Properties predicted by machine learning

ML-r2SCAN with HSE06 band edges gives an O monovacancy in monoclinic InLuO₈V₂ [C2/c] (growth conditions most conducive to defect formation) (remark: further charges may be stable) a formation energy for E_F in the middle of the band gap of 0.53 eV. ML-r2SCAN with HSE06 band edges gives F on O's site in Ag2VO2(AsO4) [P-1] (in the growth that favours it most) (remark: further charges may be stable) a formation energy for E_F in the middle of the band gap of 0.57 eV. an ML model of the study of a defect (r2SCAN, against HSE06's band edges) gives a Hf-for-Tm substitution in monoclinic Tm₂S₃ (thulium sesquisulfide) [P2₁/m] (remark: further charges may be stable) a ΔE_f of the defect at midgap under optimal growth conditions for its formation of -0.66 eV. ML-r2SCAN with HSE06 band edges gives a Ce-for-Sc substitution in monoclinic Ga₃N₄Sc [Cm] (growth conditions most conducive to defect formation) (remark: further charges may be stable) a formation energy for E_F in the middle of the band gap of 1.03 eV.